Estimated by a model fitted to DFT

cubic osmium monosilicide (100) on orthorhombic beryllium silicon nitride (010) was studied in ML-r2SCAN+rVV10, where its interfacial work of separation equals 3.56 J/m^2. Within ML-r2SCAN+rVV10, the cobalt disilicide (110) (fluorite structure)–cobalt(0001) interface (remark: this method has passed no lab check, and failed one on pairs that react) is found to have an interfacial work of separation of 4.3 J/m^2. fcc silver(110) on tetragonal PdHg(111) was studied in ML-r2SCAN+rVV10, where its interfacial work of separation equals 2.35 J/m^2. rhombohedral indium borate (10-11) on cubic beryllium sulfide (110) was studied in ML-r2SCAN+rVV10, where its interfacial work of separation equals 1.12 J/m^2. orthorhombic LaRh(001) on orthorhombic BaB2Se6(001) was studied in ML-r2SCAN+rVV10 (remark: this method failed a lab check: work of separation), where its interfacial work of separation equals 1.88 J/m^2. Within ML-r2SCAN+rVV10, P4/nmm TaMoN(001) on P63/mmc LaSeF(10-12) (remark: this method failed a lab check: work of separation) is found to have an interfacial work of separation of 1.01 J/m^2. monoclinic bismuth dioxide (100) on kesterite CZTS(100) was studied in ML-r2SCAN+rVV10, where its interfacial work of separation equals 0.31 J/m^2. orthorhombic scandium monosilicide (010) on rhombohedral LaCuO3(11-20) was studied in ML-r2SCAN+rVV10, where its interfacial work of separation equals 4.11 J/m^2. rhombohedral bismuth(01-12) on indium monoselenide (0001) (P63/mmc) was studied in ML-r2SCAN+rVV10 (remark: this method failed a lab check: work of separation), where its interfacial work of separation equals 0.24 J/m^2. Within ML-r2SCAN+rVV10, bcc vanadium(111) on hexagonal silicon nitride (10-10) (remark: this method failed a lab check: work of separation) is found to have an interfacial work of separation of 3.58 J/m^2. Within ML-r2SCAN+rVV10, tetragonal TiGa3(101) on bcc potassium(110) is found to have an interfacial work of separation of 1.12 J/m^2. Within ML-r2SCAN+rVV10, CsCl-type PrCd(100) on orthorhombic Ru5Si3(010) is found to have an interfacial work of separation of 3.81 J/m^2. Within ML-r2SCAN+rVV10, L10 NbIr(110) on bcc molybdenum(111) is found to have an interfacial work of separation of 4.85 J/m^2. hexagonal niobium diboride (10-11) on rhombohedral MgPSe3(0001) was studied in ML-r2SCAN+rVV10 (remark: this method failed a lab check: work of separation), where its interfacial work of separation equals 0.47 J/m^2. Ta(110) on TiO2(001) (anatase structure) was studied in ML-r2SCAN+rVV10 (remark: this method failed a lab check: a work of adhesion's change between two substrates), where its interfacial work of separation equals 2.7 J/m^2. Within ML-r2SCAN+rVV10, fcc platinum(100) on rhombohedral Ba3As2O8(01-15) (remark: this method failed a lab check: work of separation) is found to have an interfacial work of separation of 1.05 J/m^2. Within ML-r2SCAN+rVV10, hexagonal CaAgAs(0001) on rhombohedral RbHoS2(0001) is found to have an interfacial work of separation of 0.9 J/m^2. trigonal titanium ditelluride (0001) on chalcopyrite-type CuPN2(110) was studied in ML-r2SCAN+rVV10 (remark: this method failed a lab check: work of separation), where its interfacial work of separation equals 0.49 J/m^2. tetragonal TiAlN2(001) [rock salt (100)] on monoclinic molybdenum dioxide (10-1) was studied in ML-r2SCAN+rVV10, where its interfacial work of separation equals 2.67 J/m^2. Within ML-r2SCAN+rVV10, F-43m AlAs(110) on I-42d CuGaSe2(103) is found to have an interfacial work of separation of 0.88 J/m^2. monoclinic Nb6C5(021) on cubic ytterbium(100) was studied in ML-r2SCAN+rVV10, where its interfacial work of separation equals 2.26 J/m^2. tetragonal Nb3B2(110) on fluorite-type mercuric fluoride (110) was studied in ML-r2SCAN+rVV10 (remark: this method failed a lab check: work of separation), where its interfacial work of separation equals 4.89 J/m^2. trigonal Co2AlSi2(01-11) on tetragonal V3B2(100) was studied in ML-r2SCAN+rVV10, where its interfacial work of separation equals 4.86 J/m^2. cubic lanthanum monotelluride (100) on trigonal nickel ditelluride (0001) was studied in ML-r2SCAN+rVV10, where its interfacial work of separation equals 1.33 J/m^2.